an ML model of a learned potential gives amorphous Si78Mg22 oxynitride with 9% N a ρ_mass of 2.43 g/cm³.
an ML model of a learned potential gives Si0.59Y0.23Al0.18Ox glass a ρ_mass of 3.00 g/cm³.
an ML model of a learned potential gives Ga–Ge–Sb–Te glass (5 at.% Ga, 37 at.% Ge, 18 at.% Sb and 40 at.% Te) a ρ_mass of 5.50 g/cm³.
an ML model of a learned potential predicts that silicon-tellurium glass (25 at.% Si and 75 at.% Te) has a ρ_mass of 4.58 g/cm³.
an ML model of a learned potential gives Si0.5Mg0.28La0.22Ox glass a ρ_mass of 3.59 g/cm³.
an ML model of a learned potential predicts that Si–Sb–Te–Se glass (20 at.% Si, 19 at.% Sb, 15 at.% Te and 46 at.% Se) has a ρ_mass of 4.18 g/cm³.
an ML model of a learned potential gives Si0.53Y0.25Ta0.13Mg0.09Ox glass a ρ_mass of 3.89 g/cm³.
an ML model of a learned potential gives amorphous Ge16Se70S14 a ρ_mass of 3.71 g/cm³.
an ML model of a learned potential predicts that Ge–As–Te–Se glass (12 at.% Ge, 14 at.% As, 53 at.% Te and 21 at.% Se) has a ρ_mass of 5.04 g/cm³.
an ML model of a learned potential predicts that Ge–Si–As–Se glass (16 at.% Ge, 12 at.% Si, 10 at.% As and 62 at.% Se) has a ρ_mass of 3.73 g/cm³.
an ML model of a learned potential gives Ga–Ge–Sb–Se glass (6 at.% Ga, 7 at.% Ge, 6 at.% Sb and 81 at.% Se) a ρ_mass of 4.34 g/cm³.
an ML model of a learned potential gives amorphous Ge17Sb16Se67 a ρ_mass of 4.47 g/cm³.
an ML model of a learned potential gives Si0.57Sr0.31Al0.12Ox glass a ρ_mass of 3.08 g/cm³.
an ML model of a learned potential predicts that amorphous Mg63Ti27Se10 oxide has a ρ_mass of 3.68 g/cm³.
an ML model of a learned potential gives Ge–As–Se glass (10 at.% Ge, 27 at.% As and 63 at.% Se) a ρ_mass of 4.11 g/cm³.
an ML model of a learned potential predicts that Si–As–Se glass (8 at.% Si, 33 at.% As and 59 at.% Se) has a ρ_mass of 3.93 g/cm³.
an ML model of a learned potential predicts that Si0.56Ta0.2Sc0.12Y0.12Ox glass has a ρ_mass of 3.83 g/cm³.
an ML model of a learned potential gives Ge–As–Te–Se glass (31 at.% Ge, 31 at.% As, 35 at.% Te and 3 at.% Se) a ρ_mass of 5.09 g/cm³.
an ML model of a learned potential predicts that As–S glass (18 at.% As and 82 at.% S) has a ρ_mass of 2.40 g/cm³.
an ML model of a learned potential gives Al0.59Si0.24Y0.17Ox glass a ρ_mass of 3.18 g/cm³.
an ML model of a learned potential predicts that Al0.42Si0.37Sr0.21Ox glass has a ρ_mass of 2.99 g/cm³.
an ML model of a learned potential gives amorphous As76Po21Se3 a ρ_mass of 5.03 g/cm³.
an ML model of a learned potential predicts that Ga–As–Se–S glass (14 at.% Ga, 7 at.% As, 61 at.% Se and 18 at.% S) has a ρ_mass of 3.95 g/cm³.
an ML model of a learned potential predicts that Si-Ti-O-N glass (cation ratio Si:Ti = 91:9, N/(N+O) = 0.16) has a ρ_mass of 2.42 g/cm³.
an ML model of a learned potential predicts that Ga-Al-O-N glass (cation ratio Ga:Al = 73:27, N/(N+O) = 0.4) has a ρ_mass of 4.06 g/cm³.
an ML model of a learned potential predicts that Si–Sb–Se–S glass (20 at.% Si, 34 at.% Sb, 28 at.% Se and 18 at.% S) has a ρ_mass of 3.93 g/cm³.
an ML model of a learned potential predicts that Y0.39Si0.33Ta0.16Sc0.12Ox glass has a ρ_mass of 4.71 g/cm³.
an ML model of a learned potential predicts that Ge–Si–As glass (20 at.% Ge, 62 at.% Si and 18 at.% As) has a ρ_mass of 4.07 g/cm³.
an ML model of a learned potential gives Si-Ti-O-N glass (cation ratio Si:Ti = 74:26, N/(N+O) = 0.37) a ρ_mass of 2.93 g/cm³.
an ML model of a learned potential predicts that amorphous As28Si9Te48S15 has a ρ_mass of 4.60 g/cm³.
an ML model of a learned potential predicts that amorphous Ge14Al15Te60Se11 has a ρ_mass of 4.99 g/cm³.
an ML model of a learned potential predicts that amorphous Si50Al28Ti12La10 oxide has a ρ_mass of 2.90 g/cm³.